ML-r2SCAN gives BCrO₅H [P2₁/c, monoclinic] a predicted V(dE_g/dV) of 0.46 eV. ML-r2SCAN gives LaPtVO₆ (lanthanum platinum vanadium oxide) [P3̄1c, trigonal] a predicted V(dE_g/dV) of -0.34 eV. ML-r2SCAN+rVV10 predicts that Hg₂Ca₅Ge₃Te₁₀ [R3c, rhombohedral] has a predicted V(dE_g/dV) of 1.33 eV. ML-r2SCAN predicts that Ba3Zn2O5 [P21/m] has a predicted V(dE_g/dV) of -3.11 eV. ML-r2SCAN+rVV10 gives In₂ZnTe₂S₂ [C2, monoclinic] a predicted V(dE_g/dV) of -1.14 eV. ML-r2SCAN gives SrBi₃O₆H [Pna2₁, orthorhombic] a predicted V(dE_g/dV) of 1.60 eV. ML-r2SCAN+rVV10 predicts that V₃FrTeO₃F₁₂ [Cm, monoclinic] has a predicted V(dE_g/dV) of 0.29 eV. ML-r2SCAN gives InSc₃O₆ (indium scandium oxide) [Ia3̄, cubic] a predicted V(dE_g/dV) of -4.99 eV. ML-r2SCAN predicts that Al₂GeO [Pna2₁, orthorhombic] has a predicted V(dE_g/dV) of -0.76 eV. ML-r2SCAN gives TaNdLiKO₅ [P4/nmm, tetragonal] (remark: 4f levels left out) a predicted V(dE_g/dV) of -0.14 eV. ML-r2SCAN predicts that Au₃Cu₃CaN₆F₆ [P1, triclinic] has a predicted V(dE_g/dV) of 2.01 eV. ML-r2SCAN+rVV10 predicts that PbBaCl₄ (lead barium chloride) [Pnma, orthorhombic] has a predicted V(dE_g/dV) of 0.59 eV. ML-r2SCAN+rVV10 gives BiKP₂O₇ [P2₁/c, monoclinic] a predicted V(dE_g/dV) of -1.63 eV. ML-r2SCAN+rVV10 gives CuTlY₂Ba₂I₆ [Pm, monoclinic] a predicted V(dE_g/dV) of 1.52 eV. ML-r2SCAN+rVV10 gives In₂ZnNaSbS₇ [I4̄2m, tetragonal] a predicted V(dE_g/dV) of -1.02 eV. ML-r2SCAN+rVV10 predicts that Cd₂ZnSe₃ (cadmium zinc selenide) [Cc, monoclinic] has a predicted V(dE_g/dV) of -2.73 eV. ML-r2SCAN+rVV10 gives CdNa₂GeS₄ [Pmn2₁, orthorhombic] a predicted V(dE_g/dV) of -2.33 eV. ML-r2SCAN gives Zn₆Se₂SCl₆ [I4₁/amd, tetragonal] a predicted V(dE_g/dV) of -2.70 eV. ML-r2SCAN gives CuAgSr₂Se₂F₂ [P4̄m2, tetragonal] a predicted V(dE_g/dV) of -3.72 eV. ML-r2SCAN+rVV10 predicts that Ba2Ca2BiSnSe [P-1] has a predicted V(dE_g/dV) of 1.03 eV. ML-r2SCAN+rVV10 gives POF [P212121] a predicted V(dE_g/dV) of 1.26 eV. ML-r2SCAN+rVV10 gives C₄H₂₀B₂₀Se₄ [P1̄, triclinic] a predicted V(dE_g/dV) of 1.16 eV. ML-r2SCAN+U gives nickel ultraphosphate (NiP₄O₁₁) [P1̄, triclinic] a predicted V(dE_g/dV) of -0.67 eV.